ML-r2SCAN+U gives TaSbO5 in C2/c, monoclinic an electron effective mass of 0.7 m_e.
ML-r²SCAN gives Sr6Y2Al4O15 in P2/c, monoclinic an electron effective mass of 0.5 m_e.
ML-r2SCAN+rVV10 gives YAsO3 in R-3, rhombohedral an electron effective mass of 1.3 m_e.
ML-r2SCAN+rVV10 predicts that C6H4N4S3 in P2_1/c, monoclinic has an electron effective mass of 5 m_e.
ML-r²SCAN predicts that Cs4AgPO4 in P21/c has an electron effective mass of 1.3 m_e.
ML-r2SCAN+rVV10 predicts that Ta4Cl9O4F3 in P1, triclinic has an electron effective mass of 5 m_e.
ML-r2SCAN+rVV10 predicts that ZnAl3AsTe4 in P2/c, monoclinic has an electron effective mass of 0.4 m_e.
ML-r2SCAN+rVV10 predicts that MgPSe2S in C2/m, monoclinic has an electron effective mass of 0.6 m_e.